# ML estimates for known or invented materials

formula  symmetry  theory  result
hexagonal SrGa3Al9O19  P6_3/mmc  ML-r²SCAN  m_h 2.8 m_0
H36C30BrN3O5  P-1  ML-r2SCAN+U  m_h 15 m_0
monoclinic Ag16Cd7PdGe8Se24O8  Cm  ML-r2SCAN, without spin-orbit coupling, averaged at 300 K, over all directions  avg. m_h* 1.6 m_0
trigonal ordered LiBa0.5Ca0.5As0.5P0.5  P3m1  ML-r²SCAN  m_h 0.6 m_0
orthorhombic K4Au2SbGe  Amm2  ML-r2SCAN+rVV10  m_h 1.5 m_0
monoclinic Na2Pb2B12O21  C2/c  ML-r²SCAN  m_h 7 m_0
Eu4OBr6  P63mc  ML-r2SCAN+rVV10  m_h 46 m_0
rhombohedral YMg3Sb3  R-3  ML-r2SCAN+rVV10  m_h 0.3 m_0
trigonal U3Ag6PCl15F2  P3  ML-r2SCAN+U  m_h 15 m_0
Ba2GeSe2S2  Ama2  ML-r2SCAN+rVV10  m_h 1.3 m_0
rhombohedral Mg3Ni3MnO8  R-3m  ML-r2SCAN+U  m_h 2.6 m_0
monoclinic N2H3Br3  P2_1/m  ML-r2SCAN+rVV10  m_h 1.3 m_0
orthorhombic K4Co4Mo3S3O24  P2_12_12_1  ML-r²SCAN  m_h 28 m_0
Gd3NbO7  Pc  ML-r²SCAN  m_h 4 m_0
triclinic Li2ZrI6  P-1  ML-r2SCAN+rVV10, without spin-orbit coupling, averaged at 300 K, over all directions  avg. m_h* 1.2 m_0
monoclinic CH10Cl3MnNO2  P2_1/c  ML-r2SCAN+U  m_h 14 m_0